Surrogate-model predictions for real and hypothetical materials (not simulated directly).

According to ML-GW (G₀W₀@r2SCAN), monoclinic InGaGe2Te6 [P21, #4] has a predicted band gap E_g of 1.34 eV.